Estimates for ideal, clean interfaces

Crystal & Method & Remark & Result \\
\hline
Ti$_2$O (01$\bar{1}$1) on a Co$_3$O$_4$ (100) substrate & ML-estimated r2SCAN+rVV10 & this method failed a lab check: work of separation & work of separation (WoS) 5.3 J m⁻² \\
VN (100) on a LiPd (10$\bar{1}$0) substrate & ML-estimated r2SCAN+rVV10 & - & work of separation (WoS) 2.1 J m⁻² \\
Hf$_5$Te$_4$ (100) on a VIr$_3$ (110) substrate & ML-estimated r2SCAN+rVV10 & - & work of separation (WoS) 3.4 J m⁻² \\
Fddd TiGe2(010) on Fd-3m MgCu2(111) & ML-estimated r2SCAN+rVV10 & - & work of separation (WoS) 2.9 J m⁻² \\
F-43m AlAs(110) on Pm-3m CsCl(110) & ML-estimated r2SCAN+rVV10 & - & work of separation (WoS) 0.4 J m⁻² \\
Ca$_2$V$_2$O$_7$ (101) on an AgScO$_2$ (01$\bar{1}$2) substrate & ML-estimated r2SCAN+rVV10 & - & work of separation (WoS) 0.7 J m⁻² \\
Fm-3m NiSi2(110) on Fm-3m Au(110) & ML-estimated r2SCAN+rVV10 & - & work of separation (WoS) 2.5 J m⁻² \\
KMgF$_3$ (110) on a LaCuOSe (100) substrate & ML-estimated r2SCAN+rVV10 & - & work of separation (WoS) 0.9 J m⁻² \\
WSe$_2$ (0001) on a NaLuS$_2$ (0001) substrate & ML-estimated r2SCAN+rVV10 & - & work of separation (WoS) 0.3 J m⁻² \\
Nb$_3$Si (100) on a BiOF (001) substrate & ML-estimated r2SCAN+rVV10 & this method failed a lab check: work of separation & work of separation (WoS) 1.4 J m⁻² \\
LuIr$_2$ (100) on an AgCl (110) substrate & ML-estimated r2SCAN+rVV10 & this method failed a lab check: work of separation & work of separation (WoS) 2.2 J m⁻² \\
NbAs (001) on a CdSiAs$_2$ (110) substrate & ML-estimated r2SCAN+rVV10 & this method failed a lab check: work of separation & work of separation (WoS) 3 J m⁻² \\
LaMg$_2$ (111) on a CuAlSe$_2$ (101) substrate & ML-estimated r2SCAN+rVV10 & this method failed a lab check: work of separation & work of separation (WoS) 1.6 J m⁻² \\
La(111) on VN(110) (rock salt structure) & ML-estimated r2SCAN+rVV10 & this method has passed no lab check, and failed one on pairs that react & interfacial cleavage energy 3.2 J m⁻² \\
Ti$_3$InN (111) on a Ti$_3$AlC$_2$ (0001) substrate & ML-estimated r2SCAN+rVV10 & - & work of separation (WoS) 4.7 J m⁻² \\
SiO$_2$ (101) [P4$_1$2$_1$2] on a Sr$_4$As$_2$O (101) substrate & ML-estimated r2SCAN+rVV10 & - & work of separation (WoS) 3 J m⁻² \\
TaIr$_3$ (111) on a LaH$_2$ (111) substrate & ML-estimated r2SCAN+rVV10 & - & work of separation (WoS) 3 J m⁻² \\
Fm-3m Co2MnSi(110) on R-3m RbSmO2(10-14) & ML-estimated r2SCAN+rVV10 & this method failed a lab check: work of separation & work of separation (WoS) 1 J m⁻² \\
Al (100) on a Pt (111) substrate & ML-estimated r2SCAN+rVV10 & - & work of separation (WoS) 5 J m⁻² \\
CaCd$_2$Sb$_2$ (0001) on a CuInS$_2$ (110) substrate & ML-estimated r2SCAN+rVV10 & - & work of separation (WoS) 0.7 J m⁻² \\
TaSi$_2$ (0001) on a TlInTe$_2$ (110) substrate & ML-estimated r2SCAN+rVV10 & this method failed a lab check: work of separation & work of separation (WoS) 1.4 J m⁻² \\
MoC (10$\bar{1}$0) on a SiS$_2$ (010) substrate & ML-estimated r2SCAN+rVV10 & this method failed a lab check: work of separation & work of separation (WoS) 0.4 J m⁻² \\
LaH$_2$ (110) on a BaNbO$_3$ (110) substrate & ML-estimated r2SCAN+rVV10 & - & work of separation (WoS) 1.4 J m⁻² \\
CaMg$_2$N$_2$ (10$\bar{1}$1) on a SrSiO$_3$ (10$\bar{1}$) substrate & ML-estimated r2SCAN+rVV10 & - & work of separation (WoS) 0.7 J m⁻² \\
Nb$_3$Ge (100) on a BaSiF$_6$ (10$\bar{1}$0) substrate & ML-estimated r2SCAN+rVV10 & this method failed a lab check: work of separation & work of separation (WoS) 0.6 J m⁻² \\
Rh(111) on InTaO4(010) (wolframite structure) & ML-estimated r2SCAN+rVV10 & this method failed a lab check: a work of adhesion's change between two substrates & interfacial cleavage energy 1.5 J m⁻² \\
Pm-3m Pd3Sn(111) on Pm-3m TlBr(110) & ML-estimated r2SCAN+rVV10 & this method failed a lab check: work of separation & work of separation (WoS) 0.8 J m⁻² \\
Pt(001) on Sr-ended SrHfO3(010) (orthorhombic perovskite structure) & ML-estimated r2SCAN+rVV10 & this method failed a lab check: a work of adhesion's change between two substrates & interfacial cleavage energy 1.5 J m⁻² \\
Pm-3m TiIr3(111) on Im-3m V(111) & ML-estimated r2SCAN+rVV10 & - & work of separation (WoS) 5.4 J m⁻² \\
V (100) on a Mo$_3$Si (100) substrate & ML-estimated r2SCAN+rVV10 & - & work of separation (WoS) 5.2 J m⁻² \\
SrCaGe (001) on a Sr$_2$Ge (001) substrate & ML-estimated r2SCAN+rVV10 & - & work of separation (WoS) 1.4 J m⁻² \\
PtIn$_2$ (111) on a RbF (100) substrate & ML-estimated r2SCAN+rVV10 & this method failed a lab check: work of separation & work of separation (WoS) 0.5 J m⁻² \\